Estimated by a model fitted to DFT

{"formula": "hexagonal GaN", "case": "nearest-neighbor I_N–Zn_Ga pair", "xc": "ML-estimated DFT-HSE06", "Eb (isolated defects minus complex) for EF at the CBM [eV]": 1.08}
{"formula": "m-HfO₂", "case": "nearest-neighbor Ag_Hf–Ba_Hf pair", "xc": "ML-estimated DFT-HSE06", "Eb (isolated defects minus complex) for Ag_Hf′′′ + Ba_Hf′′ → (Ag_Hf–Ba_Hf)′′′′′ [eV]": -0.67}
{"formula": "4H-SiC", "case": "nearest-neighbor As_C–Sn_Si pair", "xc": "ML-DFT-HSE06", "Eb (isolated defects minus complex) for neutral pair from neutral constituents [eV]": -0.35}